Surrogate-model predictions for real and hypothetical materials (not calculations):

ML-r²SCAN+rVV10 run on TaS2/1L-α-In2Se3 (octahedral In down) finished: unrelaxed work of separation = 0.26 J/m²
ML-r²SCAN+rVV10 run on Cd (10-10)/1L-MoSSe (S side down) finished: unrelaxed work of separation = 0.47 J/m²
ML-r²SCAN+rVV10 run on Ru (10-10)/1L-SnS finished: unrelaxed work of separation = 3.16 J/m²
ML-r²SCAN+rVV10 run on HfTe2/1L-ZrSe2 finished: unrelaxed work of separation = 0.24 J/m²
ML-r²SCAN+rVV10 run on CoSi2 (110)/1L-PtS2 finished: unrelaxed work of separation = 1.09 J/m²
ML-r²SCAN+rVV10 run on Ru (10-10)/1L-ZrNCl finished: unrelaxed work of separation = 0.59 J/m²
ML-r²SCAN+rVV10 run on Ag (100)/1L-PtSe2 finished: unrelaxed work of separation = 0.91 J/m²
ML-r²SCAN+rVV10 run on W (110)/1L-PbI2 finished: unrelaxed work of separation = 2.02 J/m²
ML-r²SCAN+rVV10 run on Sn (100)/1L-WSSe (S side down) finished: unrelaxed work of separation = 0.39 J/m²
ML-r²SCAN+rVV10 run on NiSi2 (110)/1L-BiOI finished: unrelaxed work of separation = 0.29 J/m²
ML-r²SCAN+rVV10 run on Pd (111)/1L-MoSe2 finished: unrelaxed work of separation = 1.32 J/m²
ML-r²SCAN+rVV10 run on Pd (111)/1L-α-In2Se3 (octahedral In down) finished: unrelaxed work of separation = 1.64 J/m²